Estimates, from a fitted model

Columns: ML-estimated Debye temperature θ_D [K]; ML-estimated Young's modulus [GPa]; ML-estimated bulk modulus K [GPa]
NiAl2Li: 529, 160, 106
SrCu: 173, 26, 23.6
V2CaCl12: 179, 16, 11.8
Ni0.02Co0.98: 458, 210, 189
In3ErBa9As10: 204, 57, 40.2
Cu9Mg2Ho: 306, 120, 102
NbRh2B0.8Si1.2: 424, 320, 254
BaCuSbTa3: 224, 120, 92
Nb20.4Co1.14Ru4.56Ge3.9: 399, 260, 221
Be2GeAs2: 425, 130, 75
Ta0.4Nb0.6PtSi: 317, 230, 230
Cu2.95Ag0.05RbSe4 (I-42m, tetragonal): 193, 39, 39.2
MgW5B2: 405, 370, 290
SnAu2P2: 206, 80, 88
NiB2Pd: 465, 240, 224
LaPt3As: 207, 130, 139